Estimated by a model fitted to DFT

Fm-3m CoSi2(110)/F-43m SiC(110)
functional: ML-r2SCAN+rVV10
remark: this method failed a lab check: work of separation
interfacial work of separation: 3.24 J/m²

Pm-3m MgPd(100) on Fm-3m RbBr(110)
functional: ML-r2SCAN+rVV10
remark: this method failed a lab check: work of separation
interfacial work of separation: 0.57 J/m²

Fm-3m YSb(100) on F-43m CdSe(110)
functional: ML-r2SCAN+rVV10
remark: this method failed a lab check: work of separation
interfacial work of separation: 0.49 J/m²

Sn(100) on PbWO4(101) (scheelite structure)
functional: ML-r2SCAN+rVV10
remark: this method failed a lab check: a work of adhesion's change between two substrates
interfacial work of separation: 0.37 J/m²

P63/mmc Tm(10-10) on I41/amd Mo2N(101)
functional: ML-r2SCAN+rVV10
interfacial work of separation: 3.95 J/m²

I4/mmm In(001)/Fm-3m SnTe(111)
functional: ML-r2SCAN+rVV10
remark: this method failed a lab check: work of separation
interfacial work of separation: 0.59 J/m²

Pm-3m HoHg(110)/R-3m LiPb(11-20)
functional: ML-r2SCAN+rVV10
interfacial work of separation: 1.66 J/m²

Fm-3m Cu(100)/Pm-3m PaIr3(100)
functional: ML-r2SCAN+rVV10
interfacial work of separation: 4.13 J/m²

I4/mmm ZrAl3(001)/P6_3/mmc MoSe2(0001)
functional: ML-r2SCAN+rVV10
remark: this method failed a lab check: work of separation
interfacial work of separation: 0.55 J/m²

Pm-3m ScAl3(110)/Imma SiB3(110)
functional: ML-r2SCAN+rVV10
remark: this method failed a lab check: work of separation
interfacial work of separation: 2.74 J/m²

Pm-3m TiRe(111) on F-43m BN(111)B
functional: ML-r2SCAN+rVV10
remark: this method failed a lab check: work of separation
interfacial work of separation: 4.39 J/m²

Cmcm NiB(010)/I-4 BAsO4(100)
functional: ML-r2SCAN+rVV10
remark: this method failed a lab check: work of separation
interfacial work of separation: 0.47 J/m²

Ce(001)/rock salt-type NbN(110) stack
functional: ML-r2SCAN+rVV10
remark: this method has passed no lab check, and failed one on pairs that react
interfacial work of separation: 3.54 J/m²

P6222 NbGe2(10-10) on Fd-3m Lu2Ti2O7(110)
functional: ML-r2SCAN+rVV10
remark: this method failed a lab check: work of separation
interfacial work of separation: 1.48 J/m²

Pm-3m NbRh3(110)/Pm-3m SrHg(111)
functional: ML-r2SCAN+rVV10
interfacial work of separation: 2.63 J/m²

Fm-3m LaMg3(100) on Pnma CaTiO3(100)
functional: ML-r2SCAN+rVV10
remark: this method failed a lab check: work of separation
interfacial work of separation: 1.63 J/m²

P4_2/mnm SnO2(110)/Cmc2_1 BaZnF4(010)
functional: ML-r2SCAN+rVV10
interfacial work of separation: 1.05 J/m²

Pm-3m HfIr3(100) on Pnma SrHfO3(010)
functional: ML-r2SCAN+rVV10
remark: this method failed a lab check: work of separation
interfacial work of separation: 2.76 J/m²

Cmcm NbB(111)/P-3m1 SrMg2Sb2(10-11)
functional: ML-r2SCAN+rVV10
remark: this method failed a lab check: work of separation
interfacial work of separation: 1.71 J/m²

Cmce CoGe2(110)/Fm-3m Pt(110)
functional: ML-r2SCAN+rVV10
interfacial work of separation: 4.08 J/m²

Nb(110)/α-MoB-type WB(110) stack
functional: ML-r2SCAN+rVV10
remark: this method has passed no lab check, and failed one on pairs that react
interfacial work of separation: 4.85 J/m²

P2_1/c Pd7Se2(10-1)/Fm-3m LiCl(100)
functional: ML-r2SCAN+rVV10
remark: this method failed a lab check: work of separation
interfacial work of separation: 0.54 J/m²

I4/mmm TaNi2(001)/Pmmn Cu3Al(100)
functional: ML-r2SCAN+rVV10
interfacial work of separation: 3.8 J/m²

Pnma LaLuO3(001) on F-43m BeS(110)
functional: ML-r2SCAN+rVV10
interfacial work of separation: 1.66 J/m²